ML estimates for possibly hypothetical materials (not simulated directly)

When triclinic SrRbSbCl6 (P-1, triclinic) is calculated with ML-r2SCAN+rVV10, the effective mass of holes is 8.6 m0.
We ran ML-r²SCAN on monoclinic ZrMgHf2O7 (P2_1/c, monoclinic) and found that its effective mass of holes is 2.93 m0.
We ran ML-r²SCAN on monoclinic Re6Cu3Lu2Ca12TeO38 (C2/m, monoclinic) and found that its effective mass of holes is 8.3 m0.
We ran ML-r²SCAN on monoclinic Ba2LiSiN3 (P2_1/c, monoclinic) and found that its effective mass of holes is 2.44 m0.